These calculated values have been blurred a little, so none is exact

[approximate HSE] baddeleyite-type HfO₂, Sr_Hf-Ba_Hf: binding energy (positive if they attract) (Fermi level at mid-gap) = -0.42 eV
[approximate HSE] GaN, Nᵢ-In_Ga: binding energy (positive if they attract) (between neutral defects) = 0.13 eV
[approximate HSE] 4H-SiC [P63mc], Ga on Si's site next to interstitial F: binding energy (positive if they attract) (Ga_Si(-1) + F_i(-1) → Ga_Si–F_i(-2)) = 0.03 eV
[approximate HSE] monoclinic ZrO₂ [P2₁/c], V_O-Hf_Zr: binding energy (positive if they attract) (Hf_Zr(0) + v_O(+1) → Hf_Zr–v_O(+1)) = -0.27 eV